At the ML-r²SCAN with HSE06's shift level, amorphous La18As5S77 (remark: a learned potential made the glass; this method failed a lab check) shows a predicted Eg (Tauc) of 2.4 eV.
At the ML-DFT (r2SCAN) level, K₂CuF₄ [#139] (remark: without LO-TO splitting) shows a top zone-centre optical mode of 456 1/cm.